Formula, Symmetry, Case, Theory, Result
C5H9NO6S, P-1, at a temperature of 300 K, ML-r2SCAN, kL (no isotope scattering) 1.42 W/mK
BiRhSe, P2_13, at a temperature of 300 K, ML-r2SCAN, kL (no isotope scattering) 11.3 W/mK
Li4Na2Ge3O9, Cmc2_1, -, ML-r2SCAN, "average lattice thermal conductivity κL at room temperature without isotope scattering (Boltzmann transport equation, r2SCAN) 3.5 W/mK"
RhThSb, F-43m, at a temperature of 300 K, ML-r²SCAN+rVV10, kL (no isotope scattering) 4.1 W/mK
La2TiVO6, P21/c, at 300 K, ML-r²SCAN+U, kL (no isotope scattering) 4.9 W/mK
La2GeB2O8, Pbcn, at a temperature of 300 K, ML-r2SCAN, kL (no isotope scattering) 4.2 W/mK
Cd2SeS, I-42d, at a temperature of 300 K, ML-r2SCAN, kL (no isotope scattering) 7.3 W/mK
Ga5BeSiBAs8, P-42m, at a temperature of 300 K, ML-r2SCAN, kL (no isotope scattering) 40 W/mK
BiKTeS, R3m, at a temperature of 300 K, ML-r²SCAN+rVV10, kL (no isotope scattering) 1.41 W/mK
RaAs2O6, P-31m, temperature: 300, ML-r2SCAN, "average lattice thermal conductivity κL at room temperature without isotope scattering (Boltzmann transport equation, r2SCAN) 10.1 W/mK"
Bi3VMn2Mg3O12, C2/c, at a temperature of 300 K, ML-r²SCAN+U, kL (no isotope scattering) 2.03 W/mK
Zn3Hg2Te5, C2, at a temperature of 300 K, ML-r²SCAN+rVV10, kL (no isotope scattering) 1.22 W/mK
Mg5Al2In3P5S5, P-42m, -, ML-r2SCAN, "average lattice thermal conductivity κL at room temperature without isotope scattering (Boltzmann transport equation, r2SCAN) 14.7 W/mK"
NaKCsP, P-3m1, at a temperature of 300 K, ML-r²SCAN+rVV10, kL (no isotope scattering) 0.94 W/mK
Ca5TlGe9O24, P1, temperature: 300, ML-r2SCAN, "average lattice thermal conductivity κL at room temperature without isotope scattering (Boltzmann transport equation, r2SCAN) 1.93 W/mK"
Pt2ZnO3, I-4m2, temperature: 300, ML-r2SCAN, "average lattice thermal conductivity κL at room temperature without isotope scattering (Boltzmann transport equation, r2SCAN) 39 W/mK"
rubidium superoxide (RbO2), Immm, temperature: 300, ML-r2SCAN, "average lattice thermal conductivity κL at room temperature without isotope scattering (Boltzmann transport equation, r2SCAN) 1.53 W/mK"
MnNaBO3, Pca2_1, at a temperature of 300 K, ML-r²SCAN+U, kL (no isotope scattering) 2.52 W/mK
potassium hexafluoromanganate (K2MnF6), Imm2, at a temperature of 300 K, ML-r²SCAN+U, kL (no isotope scattering) 0.80 W/mK
Si7SnSe8S8, P3m1, at a temperature of 300 K, ML-r²SCAN+rVV10, kL (no isotope scattering) 5.9 W/mK
NiLa2SiO6, R-3, at a temperature of 300 K, ML-r2SCAN, kL (no isotope scattering) 3.9 W/mK
GdScO4, Cm, temperature: 300, ML-r2SCAN, "average lattice thermal conductivity κL at room temperature without isotope scattering (Boltzmann transport equation, r2SCAN) 10.6 W/mK"
Sr4HfS6, P-31m, at 300 K, ML-r²SCAN+rVV10, kL (no isotope scattering) 2.64 W/mK
HfGd2O5, C2/c, at a temperature of 300 K, ML-r2SCAN, kL (no isotope scattering) 2.38 W/mK